Estimated by a model fitted to DFT

diamond, As on C's site next to interstitial N by ML-estimated HSE06 -> charge-neutral pair binding energy 3.31 eV
wurtzite ZnO in P63mc, nearest-neighbour configuration of substitutional Ti on the Zn site and a single C atom replacing O by surrogate HSE06 -> E_B (neutral) 2.14 eV
Hf0.5Zr0.5O2 in hafnia's polar orthorhombic form, with Hf and Zr in alternate (001) planes, Y_Hf-O_i complex by ML-HSE06 -> binding energy (positive if they attract) (Fermi level at mid-gap) 0.11 eV
theta-Al2O3 in C2/m, nearest-neighbour configuration of Ge substituting for Al and Be on the Al sublattice by ML-HSE06 -> binding energy of the complex formed via Be_Al(-1) + Ge_Al(+1) → Be_Al–Ge_Al(0) 0.61 eV
polar orthorhombic HfO2, Br_O-Ti_Hf complex by ML-estimated HSE06 -> binding energy of the complex formed via Br_O(-1) + Ti_Hf(-2) → Br_O–Ti_Hf(-3) 0.52 eV
h-BN in P63/mmc, Ti-on-B substitution and C occupying one N site on neighbouring sites by ML-predicted HSE06 -> neutral complex dissociation energy 2.41 eV
wurtzite GaN in P63mc, Sc on Ga's site next to Ta on Ga's site by ML-HSE06 -> binding energy (positive if they attract) (between neutral defects) 0.28 eV
zinc-blende AlAs, Si on Al's site next to Sn on Al's site by ML-HSE06 -> neutral complex dissociation energy -0.15 eV
diamond cubic Si in Fd-3m, N_i-Si_i complex by ML-HSE06 -> binding energy for N_i(-1) + Si_i(0) → N_i–Si_i(-1) 2.8 eV
zinc-blende GaAs in F-43m, nearest-neighbor pair of substitutional In on the Ga sublattice and Be replacing a Ga atom by estimated HSE06 -> stabilization energy of the pair in Be_Ga(-1) + In_Ga(0) → Be_Ga–In_Ga(-1) 0.02 eV
monoclinic ZrO2 in P21/c, complex of one Sn atom in place of a host Zr atom and Cl occupying one O site at nearest-neighbour separation by ML-predicted HSE06 -> binding energy of the neutral pair 1.14 eV
InGaZnO4 in P2/m, 1NN complex of the Ga-on-Zn substitution with one Ca atom in place of a host In atom, an ordered alloy by ML-predicted HSE06 -> pair binding energy for a Fermi level at the valence band's top -0.09 eV
bixbyite In2O3 in Ia-3, one Hf atom in place of a host In atom immediately neighbouring the Lu_In substitutional defect by ML-predicted HSE06 -> binding energy of the neutral pair 0.06 eV
zinc-blende InP in F-43m, In at an interstitial site with one C atom in place of a host P atom as its nearest neighbour by ML-estimated HSE06 -> binding energy at E_F = mid-gap 1.2 eV
HfSiO4 in I41/amd, Ga-on-Hf substitution as a nearest neighbour of As at a site normally held by Hf by ML-HSE06 -> fixed-charge binding energy (q = -4) -0.53 eV
rutile SnO2 in P42/mnm, complex of rhenium replacing a tin atom and an extra, interstitial fluorine atom by ML-HSE06 -> pair binding energy at total charge 0 0.71 eV